ML-r²SCAN+U gives CuCr2WO8 [Cmmm] a formation energy of -1.8 eV atom⁻¹.

ML-r²SCAN with HSE06 band edges gives ZrRh3 on SiGe(001) (remark: this method failed a lab check) an electron barrier height of 0.7 eV.

ML-DFT-r2SCAN gives Ba2AlSiC [P21/m] an unscreened plasma frequency of 2.5 eV.

ML-DFT-r2SCAN gives amorphous 34.8In2O3-29.8ZnO-28.4GeO2-7.1Al2O3 (mol%) (remark: a learned potential made the glass) a static relative permittivity εr of 13.

ML-r²SCAN+rVV10 predicts that LiCu2Se2 [P-4m2] has an unscreened plasma frequency of 3.1 eV.

ML-DFT-r2SCAN predicts that Ir3Os2Pt4 [Pnma] has a G-modulus of 145 GPa.

ML-r²SCAN+rVV10 gives Im-3m Ta(110) on Fm-3m RbI(100) (remark: this method failed a lab check) a work of separation of 0.5 J/m².

ML-r²SCAN+rVV10 gives K6CoS4 [P63mc] (at 300 K) an isotopically pure lattice thermal conductivity of 1.4 W/m·K.